crystal	symmetry	system	method	remark	result
YₓBi₁₋ₓScO₃ (x = 0.5)/lead titanate, strained to SrTiO₃ (001)	-	-	an ML model of a dielectric-dependent hybrid with spin–orbit coupling	this method failed a lab check	barrier height for holes going from the first layer to the second layer -0.08 eV
Au3O4Cl	C2/c	-	ML-r²SCAN	-	predicted Eg 1.02 eV
amorphous Si58Zr25B17 oxide	-	-	ML-r2SCAN with HSE06's shift	a learned potential made the glass; this method failed a lab check	predicted optical band gap (Tauc) 5.91 eV
Cr₂MnTe₄	#4	-	ML-r²SCAN	-	average linear thermal expansion coefficient at 300 K 14.4 10⁻⁶/K
amorphous gallium tin indium zinc oxide (Ga₀.₃₄Sn₀.₃₂In₀.₂₃Zn₀.₁₁O₁.₆₀₅)	-	-	ML-r2SCAN+rVV10	a learned potential made the glass	E 118 GPa
H₁₀Mg₄V	#12	-	ML-r2SCAN+U	without LO-TO splitting	highest-frequency Γ mode without LO–TO splitting 1783 cm⁻¹
hexagonal dihafnium sulfide (101̄2)/tetragonal CdZnTe₂(100) [zincblende (110)]	-	-	ML-r2SCAN+rVV10	this method failed a lab check	work of separation per unit area 1.94 J/m2
a-Te-Ge-S-Se (37 at.% Ge, 11 at.% S and 9 at.% Se, balance Te)	-	-	ML-r2SCAN+rVV10	a learned potential made the glass	E 22.9 GPa
orthorhombic perovskite yttrium scandate (001)/cubic zirconium oxysulfide (110)	-	-	ML-r2SCAN+rVV10	this method failed a lab check	work of separation per unit area 2.00 J/m2
R-3m KPrO2(10-14) on R-3m RbSmO2(10-14)	-	-	ML-r2SCAN+rVV10 with HSE06 band edges	4f levels left out	barrier height for holes going from the film to the substrate -0.05 eV
Si5Cu2Bi	I4/mcm	-	ML-r²SCAN	-	predicted Eg 0.00 eV
a-Hf₂₀Zn₁₅.₅La₂.₉Zr₂.₅O₄₇.₉N₁₁.₂	-	-	ML-r²SCAN	a learned potential made the glass	static relative permittivity 20.2
La7V3Mo10Pd30O6	P21	-	ML-r2SCAN+U	-	average linear thermal expansion coefficient at 300 K 9.8 10⁻⁶/K
kesterite Ag₂S₄SiZn	-	zinc-site sodium (Na_Zn), at the allowed chemical potentials that minimize its formation energy	ML-r2SCAN with HSE06 band edges	further charges may be stable	midgap formation energy 0.12 eV
AgSiTi	#186	neutral silver vacancy (V_Ag), Ag-rich limit	ML-r²SCAN	-	ΔEf 0.35 eV
C₂Cr₂Hf	#63	neutral carbon vacancy (V_C), C-rich limit	ML-r²SCAN	-	ΔEf 1.57 eV